Properties predicted by machine learning for possibly hypothetical materials (not first-principles results):

1. PuH$_2$CAs$_2$O$_6$ [C2/m]: ML-r2SCAN meta-GGA transverse speed of sound 1.99 km/s
2. Ca$_2$Co$_6$Si$_3$ [P$\bar{6}$2m]: ML-r2SCAN meta-GGA transverse speed of sound 3.22 km/s
3. La$_2$MnAuPd [P4/mmm]: ML-r2SCAN meta-GGA transverse speed of sound 1.59 km/s
4. AgH$_{12}$C$_{16}$SN$_3$ [P2$_1$]: ML-r²SCAN+rVV10 transverse speed of sound 1.62 km/s